Properties predicted by machine learning for materials that may not exist (not calculations)

When Ti3Al3Ni2Pt (space group P-42m) is calculated with ML-r2SCAN meta-GGA, the formation energy per atom is -0.67 eV per atom.
When a (110) slab of PdAl (space group Pm-3m) is calculated with ML-RPBE, the H adsorption energy (RPBE) is -0.04 eV.
We ran ML-HSE06 hybrid DFT on PdSiS2 (space group I-42d) and found that its predicted band gap Eg is 1.20 eV.
When Pt(111) on WSi2(110) (molybdenum disilicide structure) is calculated with ML-r2SCAN+rVV10 (remark: this method failed a lab check), the interface separation energy is 4.78 J m⁻².
We ran ML-r2SCAN meta-GGA on Sr4Zr2Ge12Pd9Au3 (space group C2/m) and found that its plasma energy is 3.30 eV.
We ran ML-r2SCAN with HSE06's shift on non-crystalline Zn-Sn-Lu-W-O (cation ratio Zn:Sn:Lu:W = 43:33:13:11) (remark: a learned potential made the glass; this method failed a lab check) and found that its predicted Tauc band gap is 3.26 eV.
When CaInTiN3 (space group Cc) (temperature: 300) is calculated with ML-r2SCAN meta-GGA, the average lattice thermal conductivity κL at room temperature without isotope scattering (Boltzmann transport equation, r2SCAN) is 12.6 W/(m·K).
When non-crystalline Si-K-B-O (cation ratio Si:K:B = 42:30:28) is calculated with ML-r2SCAN meta-GGA (remark: a learned potential made the glass), the zero-frequency dielectric constant is 5.31.